Learned estimates of DFT results (not first-principles results)

Calculations on LaMg2ZnP3 (P63/mmc) with ML-r2SCANh yield an electronic part of the relative permittivity (ε_el) of 8.4.
With ML-DFT-HSE06, we obtain for the Sr3Sc2O5F2 (0 0 1) surface (I4/mmm) (from the bulk band edges) an IP of 5.03 eV.
With an ML model of a dielectric-dependent hybrid + SOC, we obtain for the PbZrO3/YInO3 heterojunction, coherently strained to (001)-oriented LaSc0.75In0.25O3 (remark: this method failed a lab check) a conduction band discontinuity ΔE_c (positive if higher in YInO3) of 0.70 eV.
Calculations on a-La0.36Al0.28Zr0.22Hf0.14O1.328N0.234 with ML-r2SCAN+rVV10 (remark: a learned potential made the glass) yield a formation energy of -3.27 eV per atom.